Estimated by a model fitted to DFT

1. BN [F-43m], migration of interstitial Au, zinc-blende, charge -1: estimated r2SCAN migration energy 1.43 eV